# ML estimates for known or invented materials (not calculations)

formula & space group & case & method & remark & result \\
\hline
La8As3PTe4 & R-3m & (0001) surface & ML-r2SCAN+rVV10 & - & surface energy 1.19 J/m² \\
Pt$_3$Zn/InAlP$_2$(110) contact & - & - & ML-r2SCAN & - & interface energy -0.21 J/m² \\
BaTiO3 & R3m & interstitial H, in the growth that favours it most & ML-r2SCAN with HSE06 band edges & further charges may be stable & formation energy with Fermi level in mid gap 0.61 eV \\
ZnSnS$_2$ & P6$_3$mc, No. 186 & neutral Zn vacancy, zinc chemical potential at its upper limit & ML-r2SCAN & - & formation energy 2.33 eV \\
glassy Al$_{0.69}$B$_{0.26}$Ca$_{0.05}$O$_{1.475}$ & - & - & ML-r2SCAN+rVV10 & a learned potential made the glass & Young's modulus 120 GPa \\
TiAl2 on Si(110), with segregated O & - & - & ML-r2SCAN with HSE06 band edges & this method failed a lab check & electron barrier 0.32 eV \\
Ba$_6$La$_2$Al$_4$O$_{15}$ & Cc, No. 9 & - & ML-r2SCAN & - & static dielectric constant 23.3 \\
NbN/InGaP$_2$(001) contact & - & - & ML-r2SCAN & - & interface energy 0.53 J/m² \\
CoAl2Sn & Cmcm & - & ML-r2SCAN & - & plasma frequency 4.15 eV \\
Ti$_2$CCl$_2$ contact to 1L-MoSSe (Se side down) & - & - & ML-r2SCAN+rVV10 with HSE06 band edges & this method failed a lab check & electron barrier 1.10 eV \\
Cd2LuNbO6 & P21/c & - & ML-HSE06 & - & electronic permittivity 4.66 \\
Mn$_2$Pd$_3$Sb & Cmmm, No. 65 & - & ML-r2SCAN & - & plasma frequency 3.66 eV \\
amorphous N36Si55H9 at 2.112 g/cm³ & - & - & ML-r2SCAN+rVV10 & a learned potential made the glass & Young's modulus 106 GPa \\
BaRaSiH$_8$O$_8$ & P$\bar{1}$, No. 2 & - & ML-r2SCAN & - & static dielectric constant 8.6 \\
BaInCuBr$_4$Cl$_2$ & P1, No. 1 & - & ML-HSE06 & - & predicted band gap 2.87 eV \\
Mn$_4$Fe$_3$Al & Immm, No. 71 & (001) facet & ML-r2SCAN & - & surface energy 2.01 J/m² \\
GeC3 & Cmcm & (010) surface & ML-r2SCAN+rVV10 & - & work function 4.57 eV \\
Ta/BP(001) contact & - & - & ML-r2SCAN with HSE06 band edges & this method failed a lab check & electron barrier 0.87 eV \\
Gd$_2$RuB$_6$ & Pbam, No. 55 & - & ML-r2SCAN & - & formation energy -0.68 eV per atom \\
Gd2HgBi2Rh2 & P-6m2 & (21-30) surface & ML-r2SCAN+rVV10 & - & work function 3.86 eV \\
Rh$_4$Zn$_3$Hg & Im$\bar{3}$m, No. 229 & - & ML-r2SCAN & - & bulk modulus 188 GPa \\
Pb(111) on LaInO3(100) (orthorhombic perovskite structure) & - & - & ML-r2SCAN+rVV10 with HSE06 band edges & - & electron barrier 1.30 eV \\
LiIn4Ru2H13 & P63/mmc & (10-10) surface, from the bulk band edges & ML-HSE06 & - & ionization energy 5.21 eV \\
Mg6MnAs2O9 & C2/m & - & ML-r2SCAN+U & - & bulk modulus 137 GPa \\